A fitted model's guesses for known or invented materials (not simulated directly):

[ML-r2SCAN with HSE06 band edges] trigonal Bi4 Cd2 S1 Se8 Si1 (No. 164), silicon vacancy (V_{Si}), under the most favorable growth conditions for the defect (remark: further charges may be stable): formation energy with Fermi level in mid gap = 0.15 eV
[ML-r2SCAN+rVV10 with HSE06 band edges] In2Te3 (Cc), In on Te's site, in the growth that favours it most (remark: further charges may be stable): formation energy with Fermi level in mid gap = 1.54 eV